Estimated by a model fitted to DFT

We ran ML-predicted r2SCAN+rVV10 on P-1 HfZrO4(001) [baddeleyite (001)] on Cmc21 Ca3Ti2O7(110) and found that its ideal work of separation (W_sep) is 2.24 J m-2.
We ran ML-predicted r2SCAN+rVV10 on the delafossite PtCoO₂(01-12)/chalcopyrite MgGeAs₂(100) interface (remark: this method failed a lab check: work of separation) and found that its ideal work of separation (W_sep) is 1.54 J m-2.
When rutile-type MgF₂(101) covered by Ru(0001) is calculated with ML-predicted r2SCAN+rVV10 (remark: this method failed a lab check: a work of adhesion's change between two substrates), the separation work is 0.71 J m-2.
We ran ML-predicted r2SCAN+rVV10 on the C49 HfGe₂(001)/cubic YH₂(111) interface and found that its ideal work of separation (W_sep) is 1.85 J m-2.
When the hexagonal Ru(10-11)/monoclinic La₂SiO₅(100) interface is calculated with ML-predicted r2SCAN+rVV10 (remark: this method failed a lab check: work of separation), the ideal work of separation (W_sep) is 1.3 J m-2.
We ran ML-predicted r2SCAN+rVV10 on the rhombohedral KNdS₂(0001)/hexagonal WS₂(0001) interface and found that its ideal work of separation (W_sep) is 0.23 J m-2.
When anti-rutile-type Ti₂N(110) covered by Ag(111) is calculated with ML-predicted r2SCAN+rVV10 (remark: this method has passed no lab check, and failed one on pairs that react), the separation work is 2.44 J m-2.
We ran ML-predicted r2SCAN+rVV10 on the orthorhombic Sr₂Si(100)/monoclinic TiS₃(001) interface and found that its ideal work of separation (W_sep) is 1.06 J m-2.
When rutile-type SnO₂(110) covered by W(110) is calculated with ML-predicted r2SCAN+rVV10 (remark: this method failed a lab check: a work of adhesion's change between two substrates), the separation work is 2.48 J m-2.
When the tetragonal CaHCl(001)/tetragonal NiSi₃P₄(100) interface is calculated with ML-predicted r2SCAN+rVV10, the ideal work of separation (W_sep) is 0.26 J m-2.
We ran ML-predicted r2SCAN+rVV10 on F-43m GaAs(110) on Fd-3m Si(100) and found that its ideal work of separation (W_sep) is 1.79 J m-2.
We ran ML-predicted r2SCAN+rVV10 on the orthorhombic Nb₂B₃(010)/cubic BeS(111)A interface (remark: this method failed a lab check: work of separation) and found that its ideal work of separation (W_sep) is 2.44 J m-2.
When F-43m BeTe(110) on Fm-3m Rb2Se(110) is calculated with ML-predicted r2SCAN+rVV10, the ideal work of separation (W_sep) is 0.58 J m-2.
We ran ML-predicted r2SCAN+rVV10 on the hexagonal TlInS₂(0001)/cubic Si(100) interface and found that its ideal work of separation (W_sep) is 0.81 J m-2.
When the hexagonal Tc(10-11)/orthorhombic TcP₃(100) interface is calculated with ML-predicted r2SCAN+rVV10 (remark: this method failed a lab check: work of separation), the ideal work of separation (W_sep) is 4.12 J m-2.
When Pnma Pt3Ge2(100) on Im-3m Fe(110) is calculated with ML-predicted r2SCAN+rVV10, the ideal work of separation (W_sep) is 3.74 J m-2.
When anti-anatase-type Mo₂N(001) covered by Ir(001) is calculated with ML-predicted r2SCAN+rVV10 (remark: this method has passed no lab check, and failed one on pairs that react), the separation work is 4.57 J m-2.
We ran ML-predicted r2SCAN+rVV10 on the trigonal Ni₂In₃(01-11)/B3 AlSb(110) interface (remark: this method failed a lab check: work of separation) and found that its ideal work of separation (W_sep) is 1.31 J m-2.
When the cubic LiZn(111)/TiO₂(101) [I4₁/amd] interface is calculated with ML-predicted r2SCAN+rVV10 (remark: this method failed a lab check: work of separation), the ideal work of separation (W_sep) is 1.25 J m-2.
When the fcc Cu(100)/hexagonal BN(0001) interface is calculated with ML-predicted r2SCAN+rVV10 (remark: this method failed a lab check: work of separation), the ideal work of separation (W_sep) is 0.44 J m-2.
We ran ML-predicted r2SCAN+rVV10 on the full-Heusler Co₂FeAl(111)/hcp Er(10-10) interface and found that its ideal work of separation (W_sep) is 4 J m-2.
When the full-Heusler Co₂MnSn(100)/tetragonal CuAl₂(110) interface is calculated with ML-predicted r2SCAN+rVV10, the ideal work of separation (W_sep) is 4.02 J m-2.
We ran ML-predicted r2SCAN+rVV10 on the cubic ZnTe(111)A/rhombohedral BiI₃(01-12) interface and found that its ideal work of separation (W_sep) is 0.76 J m-2.
We ran ML-predicted r2SCAN+rVV10 on the cubic NdB₆(111)/rhombohedral CaPtF₆(01-12) interface (remark: this method failed a lab check: work of separation) and found that its ideal work of separation (W_sep) is 1.82 J m-2.
When the orthorhombic WP₂(021)/post-perovskite CaPtO₃(010) interface is calculated with ML-predicted r2SCAN+rVV10 (remark: this method failed a lab check: work of separation), the ideal work of separation (W_sep) is 2.77 J m-2.
When P-3m1 Ag2F(01-11) on Pnma SrZnO2(100) is calculated with ML-predicted r2SCAN+rVV10 (remark: this method failed a lab check: work of separation), the ideal work of separation (W_sep) is 0.85 J m-2.
We ran ML-predicted r2SCAN+rVV10 on the orthorhombic ScAlN₂(010) [wurtzite (10-10)]/rhombohedral CuAlO₂(11-20) interface and found that its ideal work of separation (W_sep) is 1.81 J m-2.
We ran ML-predicted r2SCAN+rVV10 on the body-centered cubic K(110)/tetragonal NbPd₃(112) interface and found that its ideal work of separation (W_sep) is 1.26 J m-2.
We ran ML-predicted r2SCAN+rVV10 on Sr(001) on NbC(110) (rock salt structure) (remark: this method has passed no lab check, and failed one on pairs that react) and found that its separation work is 2.42 J m-2.
We ran ML-predicted r2SCAN+rVV10 on the face-centered cubic Pd(110)/orthorhombic InPO₄(001) interface (remark: this method failed a lab check: work of separation) and found that its ideal work of separation (W_sep) is 1.83 J m-2.
When the monoclinic NbSb₂(10-1)/TiAl3-type NbGa₃(101) interface is calculated with ML-predicted r2SCAN+rVV10, the ideal work of separation (W_sep) is 2.46 J m-2.
We ran ML-predicted r2SCAN+rVV10 on the tetragonal CuAu(110)/tetragonal YB₄(100) interface and found that its ideal work of separation (W_sep) is 2.72 J m-2.